{"compound": "Lu₃Si₅ in contact with GaN(0001)", "method": "ML-r2SCAN", "interface energy [J/m²]": -0.1}
{"compound": "ErH2 on ZnSe(001)", "method": "ML-r2SCAN", "interface energy [J/m²]": -0.9}